- Mg$_3$MoN$_4$ in P4$_2$/m: ML-r2SCAN (remark: without LO-TO splitting) highest Γ-point phonon frequency 912 cm⁻¹